# ML estimates for real and hypothetical materials (not simulated directly)

Sr₃Ag (P6₃/m) by ML-r²SCAN -> G 7.0 GPa
Na₂AgSiO₄ (102̄) (C2/c) by ML-r²SCAN -> surface energy γ 0.64 J m-2
Rb₂KPaSe₄ (P2/m), Sr(Pa), in the growth that favours it most by ML-r2SCAN+rVV10 with HSE06 band edges (remark: further charges may be stable) -> defect formation energy at mid-gap 0.91 eV
La₂Zn₁₇ (R3̄m) by ML-r²SCAN -> ħω_p 4.01 eV
TiN (Cmcm) by ML-r²SCAN -> average linear thermal expansion coefficient at 300 K 6.6 ppm/K
V4Mo3Au (Pmmm) by ML-r²SCAN -> G 80 GPa
InAl2Sb3 (Cc), Zn on In's site, in the growth that favours it most by ML-r2SCAN+rVV10 with HSE06 band edges (remark: further charges may be stable) -> defect formation energy at mid-gap -0.21 eV
cubic Na₂Se(111) with a rhombohedral RbLuS₂(101̄4) overlayer by ML-r2SCAN+rVV10 with HSE06 band edges -> ΔE_v (RbLuS₂ relative to Na₂Se) -0.11 eV
amorphous Mo76Si24 oxynitride with 35% N by ML-r2SCAN with HSE06's shift (remark: a learned potential made the glass; this method failed a lab check) -> predicted optical band gap E_g from the Tauc plot 3.17 eV
Sb₃AsSe₄I₃Br (001) (C2) by ML-r2SCAN+rVV10 -> surface energy γ 0.16 J m-2
Im-3m Ta(100) on Fm-3m NaF(100) by ML-r2SCAN+rVV10 (remark: this method failed a lab check) -> work of separation 0.53 J m-2
Ag(110) contact to monolayer PdS₂ by ML-r2SCAN+rVV10 -> unrelaxed interfacial cleavage energy 0.81 J m-2